These calculated values have been blurred a little, so none is exact

approximate HSE06 predicts that interstitial Ru in the +1 charge state in SnO (P4/nmm) (tetragonal, unpaired electrons: 1) (remark: The search reached its limit of time before it had tried every likely hop, so a lower path is likelier than usual) has a hopping barrier for long-range diffusion (within the (0 0 1) plane) of 1.41 eV.